Machine-learning estimates, not calculations

formula; case; functional; remark; E(+2/0) − E_VBM [eV]
monoclinic HfO2; Sn on the Hf sublattice next to an interstitial Be atom; surrogate HSE06; shallow levels aren't counted; 3.81